Estimates for ideal, clean interfaces

ML-r2SCAN+rVV10 run on Cc Cu2GeSe3(010) on F-43m TmNiSb(110) finished: separation work = 1.64 J/m2
ML-r2SCAN+rVV10 run on film of P-43m Cu3VSe4(100) on P4/nmm AgLaOS(001) finished: separation work = 1.27 J/m2
ML-r2SCAN+rVV10 run on film of I-42d ZnSnP2(101) on I41/a SrMoO4(101) finished: separation work = 0.53 J/m2
ML-r2SCAN+rVV10 run on P63/mcm Zr5Al3C(10-10) on I4/mcm BaTe2(112) (remark: this method failed a lab check: work of separation) finished: separation work = 1.77 J/m2